Machine-learned estimates follow: all values approximate what the named method would give, and none is a calculation or measurement. Some random noise has been added.

The surrogate r2SCAN data give the relaxed film-substrate work of separation for a layer of Sn(100) on a substrate of δ-MoN-type MoN(0001) with 1.1e15 F atoms per square centimetre sandwiched between them (remark: not checked against measurements) as about 0.6 J/m².
[surrogate r2SCAN+rVV10] The film-substrate work of separation (including relaxation, with the impurity remaining on the surface where it is more stable) for the Sb(0001)/Zr-ended ZrB2(0001) (aluminium diboride structure) interface with 9.6 atoms of B per square nanometre (remark: this method has passed no lab check, and failed one on pairs that react) is 1.68 J/m².
The surrogate r2SCAN+rVV10 prediction for the work of separation (relaxed, with the impurity staying on whichever surface gives the lower energy) of Pt(001) deposited over 1.1e15 atoms/cm² of Cl on GaPO4(01-12) (berlinite structure) (remark: this method failed a lab check: a work of adhesion's change between two substrates) is 0.2 J/m2.
Checked the surrogate r2SCAN separation energy per unit area (after relaxation, impurity kept on the side that minimizes the energy) for Pd(001) on YOF(0001) (rhombohedral oxyfluoride structure) with Al at a coverage of 1/3 ML where the two meet (remark: not checked against measurements) and got 0.46 J/m².
If surrogate r2SCAN+rVV10 is used for RuAl(110)/TaB(111) (CrB structure) with B impurities at 8.8e14 cm⁻² between film and substrate (remark: this method has passed no lab check, and failed one on pairs that react), the resulting separation energy per unit area (after relaxation, impurity kept on the side that minimizes the energy) is 4.36 J/m2.
Within surrogate r2SCAN+rVV10, the film-substrate work of separation (including relaxation, with the impurity remaining on the surface where it is more stable) for an interface holding F at 12.1 atoms per nm² between Ag(111) and WB(112) (α-MoB structure) (remark: this method has passed no lab check, and failed one on pairs that react) comes to 1.03 J/m².
The table lists the surrogate r2SCAN relaxed film-substrate work of separation for the Ti(0001)/AlF3(01-12) (rhombohedral trifluoride structure) interface after the addition of 12.5 atoms/nm² of N (remark: not checked against measurements) as about 1.0 J/m².
Note that the surrogate r2SCAN relaxed interfacial work of separation for the Pb(001)/Ta-ended TaB2(0001) (aluminium diboride structure) interface with Zr impurities at 5.1e14 cm⁻² (remark: not checked against measurements) is 2.2 J/m².
In the case of the Co(0001)/Ga2O3(100) (β-gallia structure) boundary decorated with 0.40 ML of H (remark: this method failed a lab check: a work of adhesion's change between two substrates), the relaxed work of adhesion from surrogate r2SCAN+rVV10 is 0.6 J/m².
Question: For Au(111) on monoclinic tungsten trioxide-type WO3(001) with 0.27 ML of Mn between them (remark: not checked against measurements), what is the work of separation (relaxed, with the impurity staying on whichever surface gives the lower energy) in surrogate r2SCAN? Answer: 0.6 J/m².
System: Ni(111) deposited over 11.3 atoms of P per square nanometre on AlN(10-10) (wurtzite structure) (remark: this method failed its lab check); functional: surrogate r2SCAN+rVV10; film-substrate work of separation (including relaxation, with the impurity remaining on the surface where it is more stable): 1.4 J/m².
Evaluating the work of separation for Tl(0001)/PtSi(011) (MnP structure) with H at an areal density of 10.3 nm^-2 between film and substrate (remark: not checked against measurements) with surrogate r2SCAN gives 0.5 J/m².
As for an overlayer of TiN(001) on MnP-type PtSi(011) with C at a dose of 3.4e14 cm^-2 at the buried interface (remark: not checked against measurements), the separation energy per unit area (after relaxation, impurity kept on the side that minimizes the energy) with surrogate r2SCAN comes out at 0.9 J/m2.
For the work of separation (relaxed separated slabs minus the joined interface, per unit area, with the impurity on its preferred side) of Au(001) bonded to Pd2Si(11-21) (Fe2P structure) with H at 2.8 atoms per nm² in between (remark: this method has passed no lab check, and failed one on pairs that react), surrogate r2SCAN+rVV10 yields 2.3 J/m².
Our surrogate r2SCAN+rVV10 estimate of the relaxed work of separation (impurity left on the energetically preferred surface) for the CuPd(110)-on-RuO2(100) (rutile structure) interface carrying O at 1/4 monolayer coverage (remark: this method has passed no lab check, and failed one on pairs that react) is about 2.0 J/m².
The relaxed separation energy per unit area obtained with surrogate r2SCAN+rVV10 for Os(0001) in contact with CrB-type VB(111) across an interface containing an amount of H equivalent to 0.50 ML (remark: this method has passed no lab check, and failed one on pairs that react) is 3.8 J/m².
For a system consisting of Pd(001) bonded to cubic perovskite-type SrMoO3(110) with Mn at a coverage of 0.92 ML in between (remark: not checked against measurements), the surrogate r2SCAN relaxed adhesion energy (work per area to split the interface, minimized over which surface keeps the impurity) is about 2.3 J/m².
